Neither calculated nor measured, every value below is a machine-learned model's estimate of what the named method would find. Some random noise has been added.

ML-DFT (r2SCAN) | the Ru_i defect at the interface of NbGe2 on Si(111) (remark: an idealized interface) | dopant segregation energy | -2.3 eV
The interface segregation energy obtained with ML-DFT (r2SCAN) for nitrogen occupying one Si site at the interface that Si(110) forms with GdSi (remark: an idealized interface) is about -3.4 eV.
The energy of segregation (dopant at the optimal interface site minus dopant in the semiconductor) obtained with ML-DFT (r2SCAN) for an interface between Cr and SiGe(110) containing an interstitial palladium atom (remark: an idealized interface) is about -1.6 eV.
According to ML-DFT (r2SCAN), the energy of segregation (dopant at the optimal interface site minus dopant in the semiconductor) for one hafnium atom in an interstitial position sitting between the TaPd2 film and the Ge(110) surface (remark: an idealized interface) equals -3.68 eV.
We consider the Zr2Ni/SiGe(001) interface with the Ga_Si substitutional defect (remark: an idealized interface), for which the ML-DFT (r2SCAN) segregation energy (negative when the best interface site is more stable than a site inside the semiconductor) is -0.1 eV.
With the ML-DFT (r2SCAN) functional, the interfacial segregation energy for an extra gold atom between lattice sites at the plane of contact between TaB2 and Si(111) (remark: an idealized interface) works out to -2.6 eV.
The predicted dopant segregation energy for the gallium-on-Si substitution at the interface of alpha-FeSi2 on SiGe(001) (remark: an idealized interface), using ML-DFT (r2SCAN), is -0.2 eV.
Turning to the magnesium-on-Si substitution sitting between the NbAu2 film and the Si(001) surface (remark: an idealized interface), the ML-DFT (r2SCAN) dopant segregation energy (best interface site relative to the semiconductor interior, negative if the interface is preferred) amounts to about -3.0 eV.
When an interstitial zirconium atom at the junction of HfGe (FeB type) and Si(001) (remark: an idealized interface) is treated with ML-DFT (r2SCAN), the dopant segregation energy is -3.54 eV.
Evaluating the solute segregation energy (energy with the dopant at its preferred interface site less that with it in the semiconductor) for magnesium occupying one Si site at the Si(001) face beneath a layer of ZrNi3 (remark: an idealized interface) with ML-DFT (r2SCAN) gives -2.6 eV.
Evaluating the energy of segregation (dopant at the optimal interface site minus dopant in the semiconductor) for one beryllium atom in place of a host Si atom placed at the Nb3Ir (relaxed from COD 4124664)-on-Si(111) interface (remark: an idealized interface) with ML-DFT (r2SCAN) gives -2.1 eV.
Going by ML-DFT (r2SCAN), the segregation energy per atom (most stable interface position minus a position inside the semiconductor) for a single silver interstitial located at the SiGe(001)/CoSi2 (fluorite type) boundary (remark: an idealized interface) should be about -2.1 eV.
Going by ML-DFT (r2SCAN), the dopant segregation energy (best interface site relative to the semiconductor interior, negative if the interface is preferred) for a single tellurium atom replacing Ge at the interface that Ge(001) forms with amorphous TixZr1−xO2 (x = 0.8) (remark: an idealized interface; a learned potential made the glass) should be about -1.48 eV.
Within ML-DFT (r2SCAN), the segregation energy per atom (most stable interface position minus a position inside the semiconductor) for an extra tantalum atom between lattice sites at the Si(001) face beneath a layer of AuSn (remark: an idealized interface) comes to -1.6 eV.
